1. NaZn2GaSe4 (I-42m), (101) surface, from the bulk band edges: ML-HSE06 ionization potential 5.8 eV